Learned estimates of DFT results for real and hypothetical materials.

* Tl2ZnGeTe4 (#121): ML-r2SCAN+rVV10 c-axis hole mass m_h,c 1.46 m_e
* C19H15N3 (P-1): ML-r2SCAN+rVV10 hydrostatic pressure coefficient of the energy gap -101 meV/GPa
* MgNi2Bi4 (#71): ML-r2SCAN+rVV10 largest site-resolved magnetic moment 0.334 Bohr magnetons
* BaFeCoSi2 (I-4m2): ML-r2SCAN Curie–Weiss temperature -499 K
* Hf4AlGeC2 (#187): ML-r2SCAN reflection dip wavelength λ_dip 469 nm
* a-HfO2-ZrO2-SiO2 (19 mol% ZrO2 and 15 mol% SiO2, balance HfO2): ML-r2SCAN with HSE06's shift (remark: a learned potential made the glass; this method failed a lab check) n at 633 nm 2.029
* FeCu2Ge8Pt3 (#123): ML-r2SCAN universal elastic anisotropy index 0.82
* ordered Sr1.5Ca0.5ZnWO6 (#1): ML-r2SCAN+U and HSE06 magnitude of the hydrostatic piezoelectric strain constant 1.04 pC/N